Compound  Theory  Areal energy density of the interface [J m-2]
YSb on top of ZnTe(001)  ML-DFT (r2SCAN)  -0.08